tetragonal PtZr6Sc (space group P4/mmm, #123) / ML-r2SCAN / reflectance (633 nm) 64 %
La3Al6FeC12 (space group Pmma) / ML-r2SCAN / reflectance (633 nm) 38 %
hexagonal VSb9Te12S (space group P-6m2, #187) / ML-r2SCAN+rVV10 / reflectance (633 nm) 62 %
orthorhombic Pd2Mg5La (space group Immm, #71) / ML-r2SCAN / reflectance (633 nm) 75 %
orthorhombic ZnAu5Ba6 (space group Cmmm, #65) / ML-r2SCAN / reflectance (633 nm) 50 %
rhombohedral GaZnMn2Sc4 (space group R-3m, #166) / ML-r2SCAN / reflectance (633 nm) 44 %
hexagonal Au3Sr2Si6 (space group P-62m, #189) / ML-r2SCAN / reflectance (633 nm) 48 %
tetragonal GaCoZnHf (space group I-4m2, #119) / ML-r2SCAN / reflectance (633 nm) 53 %
tetragonal Zr15Ge2Sb6Mo3Ir6 (space group I-42m, #121) / ML-r2SCAN / reflectance (633 nm) 51 %
orthorhombic Au3NiHf3La (space group Pmm2, #25) / ML-r2SCAN / reflectance (633 nm) 53 %
trigonal ScIn5La2 (space group P-3m1, #164) / ML-r2SCAN / reflectance (633 nm) 62 %
tetragonal Al4CuY5 (space group P4/mmm, #123) / ML-r2SCAN / reflectance (633 nm) 59 %
orthorhombic CuInMg (space group Imma, #74) / ML-r2SCAN / reflectance (633 nm) 77 %
orthorhombic Tb7GdSi7NiOs8 (space group Pnma, #62) / ML-r2SCAN / reflectance (633 nm) 47 %
orthorhombic NiPt2B (space group Cmcm, #63) / ML-r2SCAN / reflectance (633 nm) 61 %
Hf8C3N2 (space group C2/m) / ML-r2SCAN / reflectance (633 nm) 49 %
orthorhombic InCo2SbTe4 (space group Fmm2, #42) / ML-r2SCAN+rVV10 / reflectance (633 nm) 48 %
PuTiFe4Au2 (space group P4/mmm) / ML-r2SCAN / reflectance (633 nm) 59 %
trigonal Ga2PtK (space group P-3m1, #164) / ML-r2SCAN / reflectance (633 nm) 59 %
triclinic Sr9Sc21Ag12Ge2Ru6 (space group P1, #1) / ML-r2SCAN / reflectance (633 nm) 51 %
orthorhombic Rh3Pd4Mo4Mn3 (space group Fmmm, #69) / ML-r2SCAN / reflectance (633 nm) 64 %
tetragonal Ni4BaGeP2 (space group P4/mmm, #123) / ML-r2SCAN / reflectance (633 nm) 57 %
monoclinic SmSn3S2 (space group C2/m, #12) / ML-r2SCAN / reflectance (633 nm) 48 %
Ag4Zn2Si5 (space group C2/m) / ML-r2SCAN / reflectance (633 nm) 61 %